Machine-learning estimates, not calculations

sphalerite (zinc monosulfide), Si-on-Zn substitution paired with a N interstitial
functional: surrogate hybrid DFT (HSE06)
complex binding energy for EF at the CBM (positive means attraction): 1.03 eV